# A fitted model's guesses for real and hypothetical materials (not calculations)

compound & space group & system & theory & remark & result \\
\hline
CoPt(001)/CsICl2(12-32), fit 2 & - & - & ML-r²SCAN+rVV10 & this method failed a lab check & ideal work of separation 1.51 J/m2 \\
LaTe/BP(001) Schottky junction & - & - & ML-r²SCAN with HSE06 band edges & this method failed a lab check & electron barrier height 1.18 eV \\
Y7SbSe5 & Cmcm & (001) surface & ML-r²SCAN+rVV10 & - & surface energy 1.03 J/m2 \\
monoclinic B2Be2Fe4GeO13(021) surface & Cc, monoclinic & - & ML-r2SCAN & - & ionization potential 6.49 eV \\
monoclinic C10H10CdSb4N2 & Pm, monoclinic & - & ML-r²SCAN+rVV10 & - & m_h* 0.82 m_0 \\
amorphous tungsten-zirconium-hafnium-boron (60 at.% W, 8 at.% Zr, 6 at.% Hf and 26 at.% B) & - & - & ML-r2SCAN & a learned potential made the glass & energy of formation from the elements 0.06 eV atom⁻¹ \\
R-3m Sr3V2O8(0001) on Cmcm DyCl3(001) & - & - & ML-r²SCAN+rVV10 with HSE06 band edges & 4f levels left out & valence-band offset (Sr3V2O8 minus DyCl3) 3.00 eV \\
LaTiO2N & P1 & - & ML-r2SCAN & - & m_h* 1.48 m_0 \\